Surrogate-model predictions

formula, space group, case, theory, result
antiferrodistortive SrTiO3, -, pair made of Li at an interstitial site and H at an interstitial site (Li(i)–H(i)), ML-predicted HSE06 hybrid DFT, association energy (positive = bound) for H(i)^+1 + Li(i)^+1 -> (H(i)–Li(i))^+2 -0.04 eV
monoclinic ZrO2, "P21/c, no. 14", pair made of a substitutional C impurity at the O site and a substitutional Ba impurity at the Zr site (C(O)–Ba(Zr)), ML-estimated HSE06 hybrid DFT, association energy (positive = bound) for Ba(Zr)^0 + C(O)^+6 -> (Ba(Zr)–C(O))^+6 1.64 eV
wurtzite GaN, -, pair made of a native N interstitial and a substitutional Hf impurity at the Ga site (N(i)–Hf(Ga)), ML-HSE06 hybrid DFT, association energy (positive = bound) for neutral defects 2.07 eV
bixbyite In2O3, Ia-3, "vacancy of In next to interstitial vanadium (V, which isn't a vacancy)", surrogate HSE06 hybrid DFT, association energy (positive = bound) for Va(In)^-1 + vanadium(i)^+2 -> (Va(In)–vanadium(i))^+1 4.71 eV
alpha-quartz SiO2, P3221, Sb on Si's site next to a vacancy of O, ML-HSE06 hybrid DFT, association energy (positive = bound) for Sb(Si)^+1 + Va(O)^+2 -> (Sb(Si)–Va(O))^+3 -1.35 eV
zinc-blende CdTe, "F-43m, no. 216", pair made of a substitutional Ge impurity at the Cd site and a substitutional Cu impurity at the Cd site (Ge(Cd)–Cu(Cd)), surrogate HSE06 hybrid DFT, "association energy (positive = bound) for p-type limit, EF = Ev 0.36 eV"
InGaZnO4, "P2/m, no. 10", "pair made of a substitutional Ti impurity at the Ga site and a substitutional Li impurity at the Zn site (Ti(Ga)–Li(Zn)), ordered alloy phase", ML-predicted HSE06 hybrid DFT, "association energy (positive = bound) for n-type limit, EF = Ec 0.5 eV"
ceria (CeO2), Fm-3m, "Sc on Ce's site next to interstitial vanadium (V, which isn't a vacancy)", ML-estimated HSE06 hybrid DFT, association energy (positive = bound) for Sc(Ce)^-1 + vanadium(i)^+3 -> (Sc(Ce)–vanadium(i))^+2 1.3 eV
zinc-blende GaP, "F-43m, no. 216", pair made of a substitutional Te impurity at the P site and a substitutional Cl impurity at the P site (Te(P)–Cl(P)), ML-HSE06 hybrid DFT, association energy (positive = bound) for Cl(P)^+1 + Te(P)^+1 -> (Cl(P)–Te(P))^+2 -0.24 eV
corundum (Al2O3), -, pair made of Be at an interstitial site and a substitutional Lu impurity at the Al site (Be(i)–Lu(Al)), ML-predicted HSE06 hybrid DFT, association energy (positive = bound) for Lu(Al)^0 + Be(i)^+2 -> (Lu(Al)–Be(i))^+2 0.19 eV
α-quartz GeO2, "P3121, no. 152", pair made of a native Ge interstitial and a substitutional Zn impurity at the Ge site (Ge(i)–Zn(Ge)), estimated HSE06 hybrid DFT, association energy (positive = bound) for Zn(Ge)^0 + Ge(i)^+2 -> (Zn(Ge)–Ge(i))^+2 2.57 eV
zinc-blende GaAs, F-43m, As on Ga's site next to Be on Ga's site, surrogate HSE06 hybrid DFT, association energy (positive = bound) for neutral defects 1.16 eV
2H-MoS2, -, pair made of a substitutional Ca impurity at the Mo site and a substitutional As impurity at the Mo site (Ca(Mo)–As(Mo)), ML-predicted HSE06 hybrid DFT, association energy (positive = bound) for neutral defects 1.05 eV
zinc-blende AlAs, "F-43m, no. 216", pair made of a substitutional N impurity at the As site and a substitutional Ga impurity at the Al site (N(As)–Ga(Al)), ML-predicted HSE06 hybrid DFT, "association energy (positive = bound) for n-type limit, EF = Ec 0.06 eV"
β-Si3N4, -, pair made of a substitutional S impurity at the N site and a substitutional B impurity at the Si site (S(N)–B(Si)), estimated HSE06 hybrid DFT, association energy (positive = bound) for B(Si)^-1 + S(N)^+1 -> (B(Si)–S(N))^0 1.85 eV
2H-WS2, "P63/mmc, no. 194", pair made of a substitutional Te impurity at the S site and a substitutional Li impurity at the W site (Te(S)–Li(W)), surrogate HSE06 hybrid DFT, association energy (positive = bound) for Li(W)^-3 + Te(S)^0 -> (Li(W)–Te(S))^-3 0.3 eV
3C-SiC, F-43m, Be on Si's site next to Li on Si's site, ML-HSE06 hybrid DFT, association energy (positive = bound) for neutral defects 0.8 eV
zinc-blende InP, F-43m, Ga on P's site next to Zr on In's site, surrogate HSE06 hybrid DFT, association energy (positive = bound) for Ga(P)^-2 + Zr(In)^+1 -> (Ga(P)–Zr(In))^-1 0.85 eV
zinc-blende SiGe, -, "pair made of a vacant Si site and a substitutional Sn impurity at the Si site (Va(Si)–Sn(Si)), ordered alloy phase", surrogate HSE06 hybrid DFT, association energy (positive = bound) for Sn(Si)^0 + Va(Si)^-3 -> (Sn(Si)–Va(Si))^-3 0.25 eV
GaSb-I, -, pair made of a substitutional W impurity at the Ga site and a substitutional N impurity at the Sb site (W(Ga)–N(Sb)), ML-HSE06 hybrid DFT, association energy (positive = bound) for N(Sb)^0 + W(Ga)^0 -> (N(Sb)–W(Ga))^0 0.47 eV
monoclinic HfO2, P21/c, Ti on Hf's site next to interstitial Co, ML-HSE06 hybrid DFT, association energy (positive = bound) for Ti(Hf)^0 + Co(i)^+2 -> (Ti(Hf)–Co(i))^+2 0.31 eV
zincite (ZnO), -, pair made of Na at an interstitial site and a substitutional Cu impurity at the Zn site (Na(i)–Cu(Zn)), estimated HSE06 hybrid DFT, "association energy (positive = bound) for p-type limit, EF = Ev -0.02 eV"
diamond cubic Si, -, pair made of a substitutional N dopant and a substitutional Br dopant (N(Si)–Br(Si)), ML-predicted HSE06 hybrid DFT, association energy (positive = bound) for Br(Si)^+2 + N(Si)^0 -> (Br(Si)–N(Si))^+2 2.83 eV
MgO, Fm-3m, C on Mg's site next to Se on O's site, ML-predicted HSE06 hybrid DFT, association energy (positive = bound) for neutral defects 1.73 eV
h-BN, -, pair made of F at an interstitial site and a B-on-N antisite (F(i)–B(N)), ML-HSE06 hybrid DFT, association energy (positive = bound) for B(N)^0 + F(i)^0 -> (B(N)–F(i))^0 3.16 eV
diamond-cubic Ge, -, pair made of a substitutional Mg dopant and a substitutional Bi dopant (Mg(Ge)–Bi(Ge)), estimated HSE06 hybrid DFT, association energy (positive = bound) for Bi(Ge)^+1 + Mg(Ge)^-2 -> (Bi(Ge)–Mg(Ge))^-1 0.83 eV
β-Ga2O3, "C2/m, no. 12", pair made of Li at an interstitial site and a substitutional Ba impurity at the Ga site (Li(i)–Ba(Ga)), surrogate HSE06 hybrid DFT, association energy (positive = bound) for Ba(Ga)^0 + Li(i)^+1 -> (Ba(Ga)–Li(i))^+1 0.42 eV
Si2N2O, "Cmc21, no. 36", pair made of Fe at an interstitial site and a N-on-O antisite (Fe(i)–N(O)), estimated HSE06 hybrid DFT, "association energy (positive = bound) for p-type limit, EF = Ev 0.75 eV"
c-BAs, -, pair made of Cl at an interstitial site and a substitutional Al impurity at the B site (Cl(i)–Al(B)), surrogate HSE06 hybrid DFT, association energy (positive = bound) for neutral defects 0.36 eV
anatase TiO2, -, pair made of N at an interstitial site and a substitutional N impurity at the O site (N(i)–N(O)), ML-estimated HSE06 hybrid DFT, association energy (positive = bound) for N(O)^+5 + N(i)^+1 -> (N(O)–N(i))^+6 0.55 eV
cubic ZnTe, -, pair made of a substitutional Se impurity at the Te site and a substitutional Mo impurity at the Zn site (Se(Te)–Mo(Zn)), ML-estimated HSE06 hybrid DFT, association energy (positive = bound) for Mo(Zn)^-1 + Se(Te)^0 -> (Mo(Zn)–Se(Te))^-1 0.25 eV
rhombohedral perovskite LaAlO3, -, pair made of a substitutional Sc impurity at the Al site and a substitutional S impurity at the O site (Sc(Al)–S(O)), ML-estimated HSE06 hybrid DFT, "association energy (positive = bound) for p-type limit, EF = Ev 0.21 eV"